Learned estimates of DFT results for materials that may not exist (not first-principles results)

Q: What does ML-r2SCAN+rVV10 give for PaO₂Br (Pm, #6)?
A: The valence-band hole effective mass is 1.4 m0.

Task: estimate the ML-DFT (r2SCAN) result for Mn₃Al₃Ga₄AgTe₁₀Se₄ (P1̄, #2).
Answer: valence-band hole effective mass 1.7 m0